Estimates for ideal, clean interfaces

tetragonal YSi2(101)/stannite Ag2ZnSnS4(001) interface / estimated r2SCAN+rVV10 (remark: this method failed a lab check: work of separation) / work of separation: 1.4 J/m²
β-W(100)/monoclinic TaSb2(001) interface / estimated r2SCAN+rVV10 / work of separation: 4.3 J/m²